| Formula | Symmetry | Theory | Valence spin splitting [meV] |
|---|---|---|---|
| KLi14NbBr2O17 | P-1, No. 2 | ML-r2SCAN with spin–orbit coupling | 0.00 |
| Rb2NaAsBr6 | P21/m, No. 11 | ML-r2SCAN with spin–orbit coupling | 0.00 |